Learned estimates of DFT results.

crystal & symmetry & functional & remark & result \\
\hline
UBa$_2$F$_7$ & C2/c & ML-r2SCAN meta-GGA & - & separation of the two highest valence bands in the VBM spin channel 0.002 eV \\
MoPd5Ge2 & Immm & ML-r2SCAN meta-GGA & - & shear sound velocity 2.28 km s⁻¹ \\
MgPdF6 & P-31c & ML-r2SCAN+U & - & electron DOS effective mass 14.5 mₑ \\
La$_4$PdAu intermetallic & C2/c, #15 & ML-r2SCAN meta-GGA & - & product of electrical resistivity ρ and carrier mean free path λ 25.6 ×10⁻¹⁶ Ω m² \\
La6Ag3AsS12 & P21 & ML-r2SCAN meta-GGA & - & bulk modulus 57 GPa \\
Sr3Ru4Si2 & C2/m & ML-r2SCAN meta-GGA & - & ε$_1$ at 633 nm 2.8 \\
TiVMo$_4$ intermetallic & C2/m, #12 & ML-r2SCAN meta-GGA & - & spin polarization of the density of states at the Fermi level -2 % \\
Zn$_3$IrB$_2$ (zinc iridium boride) & C2/m, #12 & ML-r2SCAN meta-GGA & - & luminous transmittance T$_{lum}$ for a 10 nm thin film 23.3 % \\
interface between MoB and 4H-SiC(000-1) & - & ML-r2SCAN with HSE06 band edges & this method failed a lab check & Schottky barrier to the valence band 1.88 eV \\
Gd$_5$B$_3$Pd$_{15}$S$_2$ & Amm2, #38 & ML-r2SCAN meta-GGA & - & C$_{abs}$/V of a small sphere in water (400–700 nm) 16.2 μm²/μm³ \\
TiV$_3$Ag$_2$O$_4$F$_{11}$ & P1, #1 & ML-r2SCAN shifted to the HSE06 gap & - & predicted E$_{onset}$ − E$_g$ 0.045 eV \\
C$_5$H$_5$BrCuN$_3$O$_2$ & P2$_1$/c, #14 & ML-r2SCAN+rVV10 shifted to the HSE06 gap & - & linear absorption coefficient (direct transitions, 589 nm) 3.9 per μm \\